Formula  Theory  Remark  Electron barrier [eV]
ZrOs deposited on AlGaN₂ (0001)  ML-r²SCAN with HSE06 band edges  this method failed a lab check  1.11
ScIn3 on 3C-SiC(110)  ML-r²SCAN with HSE06 band edges  this method failed a lab check  0.59